# Predictions of a model fitted to DFT for possibly hypothetical materials

ML-r2SCAN run on tetragonal MnAu2Mg2 in P4/mbm finished: rigidity modulus = 32 GPa
ML-r2SCAN run on titanium in molybdenum at 800 K finished: intergranular segregation free energy = -0.1 eV
ML-r²SCAN with HSE06 band edges run on cubic RuK3O3 in I-43m, ruthenium self-interstitial (Ru_i) (remark: further charges may be stable) finished: (0/-) charge transition level above the VBM = 2.3 eV
ML-r²SCAN with HSE06 band edges run on PdZn on β-Ga2O3(001) (remark: this method failed a lab check) finished: electron barrier height = 1.0 eV
ML-r2SCAN run on Mg5UMo3W2N13 in P63/mmc, (30-31) surface finished: ionization potential = 3.7 eV
ML-r²SCAN+rVV10 run on interface between Pt (111) and rock salt-structured HfC (001) (remark: this method failed a lab check) finished: interfacial work of separation = 3.5 J m-2
ML-r²SCAN with HSE06 band edges run on orthorhombic ZrCo3O5 in Pca21, rhodium-on-oxygen substitution (Rh_O), at the allowed chemical potentials that minimize its formation energy (remark: further charges may be stable) finished: defect formation energy with EF halfway between the VBM and CBM = 3.6 eV
ML-HSE06+SOC run on AlP–Al0.4375Ga0.5625As0.5Sb0.5 heterointerface on a (001) GaAs0.1875P0.8125 substrate (remark: this method failed a lab check) finished: conduction-band edge of Al0.4375Ga0.5625As0.5Sb0.5 above that of AlP = 0.3 eV
ML-HSE06+SOC run on Al0.25Ga0.75N–In0.0625Ga0.9375N heterointerface on a (0001) In0.1875Ga0.8125N substrate (remark: this method failed a lab check) finished: conduction-band edge of In0.0625Ga0.9375N above that of Al0.25Ga0.75N = -0.4 eV
ML-r2SCAN run on tetragonal Si5ZrPd4 (110) surface in P4/mmm finished: work function φ = 4.5 eV
ML-r²SCAN+rVV10 with HSE06 band edges run on orthorhombic YCuS2 (100)/cubic BaF2 (110) heterointerface, fit 3 finished: valence-band edge of YCuS2 above that of BaF2 = 4.9 eV
ML-r²SCAN+rVV10 run on Bi in P63/mmc, dilute Co solute finished: solution energy relative to the elemental solute = 2.2 eV
ML-r2SCAN run on monoclinic OsY2NaO6 (001) surface in P21/c, from the bulk band edges finished: ionization potential = 2.9 eV
ML-r2SCAN run on orthorhombic Ag2Cr3Y6Li2S14 in Pca21 finished: low-frequency dielectric constant = 18
ML-LDA run on tetragonal Ni2ZrHfGe4 (001) surface in P4mm finished: work function φ = 5.0 eV
ML-HSE06+SOC run on Cd0.25Mg0.75S0.3125Se0.6875–InAs0.75P0.25 heterointerface on a (001) InAs0.75Sb0.25 substrate (remark: this method failed a lab check) finished: conduction-band edge of InAs0.75P0.25 above that of Cd0.25Mg0.75S0.3125Se0.6875 = -1.0 eV